Machine-learning estimates, not calculations

When cubic ScS(100)/pyrite-type PdSb2(110) is calculated with ML-estimated r2SCAN+rVV10, the work of separation is 1.3 J/m².
When cubic YB12(100)/B2 NdCd(100) is calculated with ML-estimated r2SCAN+rVV10, the work of separation is 3.7 J/m².
When Fm-3m VN(100) on Pm-3m Na3OCl(110) is calculated with ML-estimated r2SCAN+rVV10 (remark: this method failed a lab check: work of separation), the work of separation is 0.6 J/m².
When NiAl(110) bonded to MoN(10−10) is calculated with ML-estimated r2SCAN+rVV10 (remark: this method has passed no lab check, and failed one on pairs that react), the work of separation is 2.2 J/m².
We ran ML-estimated r2SCAN+rVV10 on P3121 GeO2(10-11) on Fm-3m Cs2TeCl6(100) and found that its work of separation is 0.3 J/m².
We ran ML-estimated r2SCAN+rVV10 on rhombohedral perovskite LaCuO3(01-12)/monoclinic Pd7Se2(10-1) and found that its work of separation is 2.1 J/m².
We ran ML-estimated r2SCAN+rVV10 on hexagonal MnAs(10-10)/cubic NaCl(100) (remark: this method failed a lab check: work of separation) and found that its work of separation is 0.2 J/m².
We ran ML-estimated r2SCAN+rVV10 on CuPd(110) bonded to AlF3(11−20) (remark: this method failed a lab check: a work of adhesion's change between two substrates) and found that its work of separation is 0.3 J/m².
We ran ML-estimated r2SCAN+rVV10 on cubic YSe(100)/orthorhombic Ba2ZnAs2(110) (remark: this method failed a lab check: work of separation) and found that its work of separation is 0.5 J/m².
When Pbcn W2C(010) on Fm-3m Au(111) is calculated with ML-estimated r2SCAN+rVV10, the work of separation is 3.3 J/m².
When cubic YPd3(111)/cubic CoSi2(111) is calculated with ML-estimated r2SCAN+rVV10, the work of separation is 3.1 J/m².
When tetragonal CoPt(001)/oP10-CrB4(101) is calculated with ML-estimated r2SCAN+rVV10, the work of separation is 4.4 J/m².